Task: estimate the ML-r²SCAN+rVV10 with HSE06 band edges result for cubic terbium monotelluride (100) on top of orthorhombic tantalum(V) nitride (001), coincidence cell 2 (remark: this method failed a lab check; 4f levels left out).
Answer: n-SBH 0.0 eV

Task: estimate the ML-r²SCAN+rVV10 with HSE06 band edges result for cubic ruthenium aluminide (111) on top of tetragonal strontium tungstate (112) (remark: this method failed a lab check).
Answer: n-SBH 1.5 eV

Q: What does ML-r²SCAN+rVV10 with HSE06 band edges give for rhombohedral PdCoO₂ (0001) on top of trigonal germanium dioxide (101̄0) (remark: this method failed a lab check)?
A: The n-SBH is 1.8 eV.

Q: What does ML-r²SCAN+rVV10 with HSE06 band edges give for cubic Sc₃InN (100) on top of cubic potassium bromide (100) (remark: this method failed a lab check)?
A: The n-SBH is 0.6 eV.

Q: What does ML-r²SCAN+rVV10 with HSE06 band edges give for tetragonal iridium oxide (100) on top of cubic cadmium fluoride (111) (remark: this method failed a lab check)?
A: The n-SBH is 0.7 eV.

Task: estimate the ML-r²SCAN+rVV10 with HSE06 band edges result for hexagonal vanadium diboride (101̄1) on top of cubic boron phosphide (110) (remark: this method failed a lab check).
Answer: n-SBH 1.2 eV

Q: What does ML-r²SCAN+rVV10 with HSE06 band edges give for cubic tantalum (100) on top of rhombohedral gallium oxide (0001) (remark: this method failed a lab check)?
A: The n-SBH is 0.5 eV.

Q: What does ML-r²SCAN+rVV10 with HSE06 band edges give for P4/mmm MnPt(101) on P63/m Si3N4(10-10), fit 2 (remark: this method failed a lab check)?
A: The n-SBH is 4.0 eV.

Q: What does ML-r²SCAN+rVV10 with HSE06 band edges give for trigonal platinum diselenide (0001) on top of cubic calcium telluride (100) (remark: this method failed a lab check)?
A: The n-SBH is 1.8 eV.

Q: What does ML-r²SCAN+rVV10 with HSE06 band edges give for cubic copper (111) on top of monoclinic vanadium pentoxide (001) (remark: this method failed a lab check)?
A: The n-SBH is 0.3 eV.

Q: What does ML-r²SCAN+rVV10 with HSE06 band edges give for Cmcm YGe3(010) on C2/m Lu2Si2O7(110) (remark: this method failed a lab check)?
A: The n-SBH is 1.2 eV.

Q: What does ML-r²SCAN+rVV10 with HSE06 band edges give for monoclinic Ni₃Sn₄ (201̄) on top of tetragonal AlGaAs₂ (001) [zincblende (100)] (remark: this method failed a lab check)?
A: The n-SBH is 1.1 eV.

Task: estimate the ML-r²SCAN+rVV10 with HSE06 band edges result for tetragonal diplatinum silicide (112) on top of CdSiN₂ (010) [Pna2₁] (remark: this method failed a lab check).
Answer: n-SBH 1.3 eV

Task: estimate the ML-r²SCAN+rVV10 with HSE06 band edges result for cubic MgAg (110) on top of tetragonal tin dioxide (100) (remark: this method failed a lab check).
Answer: n-SBH -0.5 eV

Q: What does ML-r²SCAN+rVV10 with HSE06 band edges give for cubic TbHg (100) on top of tetragonal nickel fluoride (110) (remark: this method failed a lab check; 4f levels left out)?
A: The n-SBH is 2.2 eV.

Task: estimate the ML-r²SCAN+rVV10 with HSE06 band edges result for Im-3m Fe(110) on Pnma SrCaSn(001) (remark: this method failed a lab check).
Answer: n-SBH 0.4 eV

Q: What does ML-r²SCAN+rVV10 with HSE06 band edges give for P63/mmc NiSb(10-11) on R-3m Bi2Te3(0001) (remark: this method failed a lab check)?
A: The n-SBH is -0.6 eV.

Task: estimate the ML-r²SCAN+rVV10 with HSE06 band edges result for cubic tantalum carbide (100) on top of monoclinic tin dioxide (110) (remark: this method failed a lab check).
Answer: n-SBH -0.4 eV

Q: What does ML-r²SCAN+rVV10 with HSE06 band edges give for cubic MgAu (110) on top of hexagonal aluminum nitride (112̄0) (remark: this method failed a lab check)?
A: The n-SBH is 2.9 eV.

Task: estimate the ML-r²SCAN+rVV10 with HSE06 band edges result for orthorhombic chromium monoboride (021) on top of rhombohedral MgPSe₃ (0001) (remark: this method failed a lab check).
Answer: n-SBH 1.7 eV

Task: estimate the ML-r²SCAN+rVV10 with HSE06 band edges result for P63/mmc Ru(10-11) on Fm-3m Li2Te(111), fit 2 (remark: this method failed a lab check).
Answer: n-SBH 0.7 eV

Q: What does ML-r²SCAN+rVV10 with HSE06 band edges give for tetragonal trinickel phosphide (110) on top of monoclinic lutetium tantalate (010) (remark: this method failed a lab check)?
A: The n-SBH is 1.2 eV.

Q: What does ML-r²SCAN+rVV10 with HSE06 band edges give for orthorhombic zirconium disilicide (010) on top of rhombohedral scandium chloride (0001) (remark: this method failed a lab check)?
A: The n-SBH is 0.7 eV.

Q: What does ML-r²SCAN+rVV10 with HSE06 band edges give for hexagonal zinc (101̄0) on top of cubic lithium selenide (111) (remark: this method failed a lab check)?
A: The n-SBH is 1.8 eV.

Q: What does ML-r²SCAN+rVV10 with HSE06 band edges give for cubic nickel monoaluminide (110) on top of tetragonal InGaAs₂ (100) [zincblende (110)] (remark: this method failed a lab check)?
A: The n-SBH is -0.2 eV.

Q: What does ML-r²SCAN+rVV10 with HSE06 band edges give for P63/mmc Ti2InN(0001) on I41/amd ZrSiO4(110) (remark: this method failed a lab check)?
A: The n-SBH is 1.3 eV.

Task: estimate the ML-r²SCAN+rVV10 with HSE06 band edges result for monoclinic Pd₅B₂ (201) on top of orthorhombic zinc orthostannate (100) [spinel (110)] (remark: this method failed a lab check).
Answer: n-SBH 0.3 eV

Task: estimate the ML-r²SCAN+rVV10 with HSE06 band edges result for cubic MgAu (110) on top of SrSi₂O₅ (100) [P1̄] (remark: this method failed a lab check).
Answer: n-SBH 2.0 eV

Q: What does ML-r²SCAN+rVV10 with HSE06 band edges give for orthorhombic Pd₂B (110) on top of orthorhombic Ca₂Ga₂O₅ (110) (remark: this method failed a lab check)?
A: The n-SBH is 1.9 eV.

Task: estimate the ML-r²SCAN+rVV10 with HSE06 band edges result for cubic TiRu (110) on top of tetragonal InGaP₂ (112) [zincblende (110)] (remark: this method failed a lab check).
Answer: n-SBH 0.6 eV

Task: estimate the ML-r²SCAN+rVV10 with HSE06 band edges result for tetragonal niobium phosphide (001) on top of trigonal Ge₂As₂Te₅ (0001) (remark: this method failed a lab check).
Answer: n-SBH 0.1 eV

Task: estimate the ML-r²SCAN+rVV10 with HSE06 band edges result for tetragonal tin (100) on top of orthorhombic lead zirconate (100) (remark: this method failed a lab check).
Answer: n-SBH 1.8 eV